These calculated values have been blurred a little, so none is exact

Task: estimate the approximate HSE06 result for C on O's site next to Mg on Hf's site in monoclinic HfO2.
Answer: location of ε(-2/-4) above the valence band edge 3.4 eV

Task: estimate the approximate HSE06 result for the Be_Ga-F_i pair in α-GaN (remark: Be_Ga–F_i can rearrange into a lower defect; F_i can rearrange into a lower defect).
Answer: pair binding energy at total charge 0 1.87 eV

Q: What does approximate HSE06 give for substitutional Ti on the Hf site next to C substituting for O in HfZrO4 (Pc) (an ordered alloy)?
A: The fixed-charge binding energy for C_O(+2) + Ti_Hf(0) → C_O–Ti_Hf(+2) is 2.26 eV.

Q: What does approximate HSE06 give for substitutional F on the C sublattice beside C replacing a Si atom in 4H-SiC?
A: The energy of the +1/0 transition above the valence band top is 2.24 eV.

Q: What does approximate HSE06 give for Nb substituting for Zr beside Ca on the Zr site in monoclinic ZrO2?
A: The ε(-1/-2) referenced to the valence band edge is 3.95 eV.

Task: estimate the approximate HSE06 result for the Zr monovacancy as a nearest neighbour of a vacancy left by a missing O atom in zircon (ZrSiO4).
Answer: fixed-charge binding energy for v_O(+2) + v_Zr(-2) → v_O–v_Zr(0) 2.76 eV

Task: estimate the approximate HSE06 result for interstitial bromine diffusion in Al2O3 (R-3c) (corundum, charge +1).
Answer: migration barrier (in all three dimensions) 1.52 eV

Q: What does approximate HSE06 give for a nearest-neighbor pair of substitutional P on the Si sublattice and substitutional In on the Si sublattice in silicon?
A: The binding energy associated with In_Si(-1) + P_Si(+1) → In_Si–P_Si(0) is 0.66 eV.

Q: What does approximate HSE06 give for P on the Si sublattice next to a vacancy on the O sublattice in alpha-quartz SiO2 (P3221)?
A: The binding energy evaluated at the conduction band's bottom is 0.75 eV.

Q: What does approximate HSE06 give for a nearest-neighbor pair of a H atom at an interstitial site and Cl at a S site in molybdenite (MoS2) (P63/mmc)?
A: The +2/0 level, VBM-referenced is 0.64 eV.